# ML estimates for known or invented materials

At the ML-r2SCAN+U on a learned potential's paths level, Cr vacancy hopping in Cr$_{2}$SiO$_{4}$ in Pnma, orthorhombic (ion charge: 2, path: the easiest) shows a migration barrier of 1.52 eV.
According to ML-HSE06 on a learned potential's paths, diffusion of interstitial S in PaAgNa$_{2}$S$_{4}$ in P2/m, monoclinic (path: the easiest) has a migration barrier of 0.62 eV.